compound, functional, remark, energy of formation ΔEf [eV per atom]
amorphous B75Co25 oxynitride with 19% N, ML-r2SCAN+rVV10, a learned potential made the glass, -2.02
amorphous Ge31As20Sb5B44, ML-r2SCAN+rVV10, a learned potential made the glass, 0.13
amorphous Hf0.55Si0.23Ta0.13Al0.09O2.02, ML-r2SCAN+rVV10, a learned potential made the glass, -3.38
amorphous La0.45Y0.39Sc0.16OxNy (N/(N+O) = 0.19), ML-r2SCAN+rVV10, a learned potential made the glass, -3.28
amorphous Y0.5Si0.5O1.75, ML-r2SCAN+rVV10, a learned potential made the glass, -3.44
amorphous Zn60H40 at 1.469 g/cm³, ML-r2SCAN+rVV10, a learned potential made the glass, 0.10
amorphous In66Sn23Ge11 oxide, ML-r2SCAN+rVV10, a learned potential made the glass, -1.77
B19Fe73Hf4Ta4 glass, ML-DFT (r2SCAN), a learned potential made the glass, 0.01
Fe34Nb11P7Zr48 glass, ML-DFT (r2SCAN), a learned potential made the glass, -0.10
amorphous La0.51Si0.33B0.16O1.665, ML-r2SCAN+rVV10, a learned potential made the glass, -3.39
amorphous P20Se41Te39, ML-r2SCAN+rVV10, a learned potential made the glass, 0.08
amorphous Sb41Ge13Te46, ML-r2SCAN+rVV10, a learned potential made the glass, 0.06
amorphous Ti0.58Al0.18Sr0.15Ta0.09O1.805, ML-r2SCAN+rVV10, a learned potential made the glass, -3.31
amorphous C31Lu44N25 (ρ = 2.852 g/cm³), ML-r2SCAN+rVV10, a learned potential made the glass, -0.89
amorphous La0.96P0.04O1.54, ML-r2SCAN+rVV10, a learned potential made the glass, -3.64
amorphous Bi82Sr18 oxide, ML-r2SCAN+rVV10, a learned potential made the glass, -1.52